Machine-learning estimates, not calculations

{"compound": "barium stannate (100) on gallium phosphide (110)", "method": "ML-predicted r²SCAN+rVV10", "ideal work of separation (W_sep) [J/m²]": 1.23}
{"compound": "tantalum tetratelluride (100) on platinum(110)", "method": "ML-predicted r²SCAN+rVV10", "ideal work of separation (W_sep) [J/m²]": 1.98}
{"compound": "I4/mmm TiAl3(112) on P63/mmc Ti2InN(0001)", "method": "ML-predicted r²SCAN+rVV10", "ideal work of separation (W_sep) [J/m²]": 4.01}
{"compound": "manganese dioxide (110) on hafnium diselenide (0001)", "method": "ML-predicted r²SCAN+rVV10", "ideal work of separation (W_sep) [J/m²]": 0.37}
{"compound": "hafnium disilicide (001) on dicobalt silicide (001)", "method": "ML-predicted r²SCAN+rVV10", "ideal work of separation (W_sep) [J/m²]": 3.77}
{"compound": "erbium(10-11) on Th2N2Te(101)", "method": "ML-predicted r²SCAN+rVV10", "remark": "this method failed a lab check: work of separation", "ideal work of separation (W_sep) [J/m²]": 1.74}
{"compound": "zinc telluride (110) on Cu2SiSe3(010)", "method": "ML-predicted r²SCAN+rVV10", "ideal work of separation (W_sep) [J/m²]": 0.22}
{"compound": "Pm-3m YMg(110) on C2/m Nb2Se(100)", "method": "ML-predicted r²SCAN+rVV10", "ideal work of separation (W_sep) [J/m²]": 2.1}
{"compound": "lithium(100) on ruthenium dioxide (110)", "method": "ML-predicted r²SCAN+rVV10", "ideal work of separation (W_sep) [J/m²]": 3.5}
{"compound": "Ti5Te4(100) on potassium iodide (100)", "method": "ML-predicted r²SCAN+rVV10", "remark": "this method failed a lab check: work of separation", "ideal work of separation (W_sep) [J/m²]": 0.19}
{"compound": "praseodymium oxyiodide (001) on titanium dioxide (101) [I4_1/amd]", "method": "ML-predicted r²SCAN+rVV10", "ideal work of separation (W_sep) [J/m²]": 0.23}
{"compound": "lithium selenide (111) on magnesium silicon nitride (010)", "method": "ML-predicted r²SCAN+rVV10", "ideal work of separation (W_sep) [J/m²]": 1.01}
{"compound": "silver bromide (100) on SrAs(10-10)", "method": "ML-predicted r²SCAN+rVV10", "ideal work of separation (W_sep) [J/m²]": 1.31}
{"compound": "Cmcm BaPd(010) on Cmcm ZrSi2(021)", "method": "ML-predicted r²SCAN+rVV10", "ideal work of separation (W_sep) [J/m²]": 1.35}
{"compound": "Cu3Au(111) on PtSn2(111)", "method": "ML-predicted r²SCAN+rVV10", "ideal work of separation (W_sep) [J/m²]": 1.76}
{"compound": "LaPd3(111) on palladium(100)", "method": "ML-predicted r²SCAN+rVV10", "ideal work of separation (W_sep) [J/m²]": 3.2}
{"compound": "P-6m2 LiPd(10-10) on C2/c BiO2(111)", "method": "ML-predicted r²SCAN+rVV10", "remark": "this method failed a lab check: work of separation", "ideal work of separation (W_sep) [J/m²]": 3.16}
{"compound": "P-6m2 LiPd(10-11) on Fm-3m Co2MnSi(110)", "method": "ML-predicted r²SCAN+rVV10", "ideal work of separation (W_sep) [J/m²]": 2.91}
{"compound": "Nb3B2(100) on cuprous oxide (110)", "method": "ML-predicted r²SCAN+rVV10", "remark": "this method failed a lab check: work of separation", "ideal work of separation (W_sep) [J/m²]": 3.68}
{"compound": "Nb(110) on CaO(110) (rock salt structure)", "method": "ML-predicted r²SCAN+rVV10", "remark": "this method failed a lab check: a work of adhesion's change between two substrates", "separation work [J/m²]": 1.79}
{"compound": "V-ended A15-structured trivanadium silicide (001)/niobium(110) interface", "method": "ML-predicted r²SCAN+rVV10", "remark": "this method has passed no lab check, and failed one on pairs that react", "separation work [J/m²]": 4.23}
{"compound": "P-6m2 WN(10-10) on I4/m Ti4O5(001)", "method": "ML-predicted r²SCAN+rVV10", "ideal work of separation (W_sep) [J/m²]": 2.95}
{"compound": "Pm-3n Mo3Ge(111) on Fm-3m Rb2PtCl6(111)", "method": "ML-predicted r²SCAN+rVV10", "remark": "this method failed a lab check: work of separation", "ideal work of separation (W_sep) [J/m²]": 1.7}
{"compound": "Fm-3m ZrB12(110) on P63/mmc Ti2InN(0001)", "method": "ML-predicted r²SCAN+rVV10", "ideal work of separation (W_sep) [J/m²]": 5.49}
{"compound": "divanadium carbide (110) on Ba2ZnBi2(010)", "method": "ML-predicted r²SCAN+rVV10", "remark": "this method failed a lab check: work of separation", "ideal work of separation (W_sep) [J/m²]": 1.42}
{"compound": "P63/mmc V2GaC(10-10) on Im-3m V(110)", "method": "ML-predicted r²SCAN+rVV10", "ideal work of separation (W_sep) [J/m²]": 3.99}
{"compound": "indium(101) on Sr3Sn2O7(100)", "method": "ML-predicted r²SCAN+rVV10", "remark": "this method failed a lab check: work of separation", "ideal work of separation (W_sep) [J/m²]": 0.75}
{"compound": "molybdenum disilicide-structured tungsten disilicide (001)/platinum(001) interface", "method": "ML-predicted r²SCAN+rVV10", "remark": "this method has passed no lab check, and failed one on pairs that react", "separation work [J/m²]": 5.25}
{"compound": "Cu2ZnSiTe4(001) on cobalt(II) oxide (100)", "method": "ML-predicted r²SCAN+rVV10", "ideal work of separation (W_sep) [J/m²]": 0.91}
{"compound": "CrB-structured niobium monoboride (111)/scandium(0001) interface", "method": "ML-predicted r²SCAN+rVV10", "remark": "this method has passed no lab check, and failed one on pairs that react", "separation work [J/m²]": 3.95}
{"compound": "I41/amd SrCu2O2(101) on R-3m BaTiF6(11-20)", "method": "ML-predicted r²SCAN+rVV10", "ideal work of separation (W_sep) [J/m²]": 0.61}
{"compound": "Os(0001) on Ta3N5(011) (pseudobrookite structure)", "method": "ML-predicted r²SCAN+rVV10", "remark": "this method failed its lab check", "separation work [J/m²]": 2.03}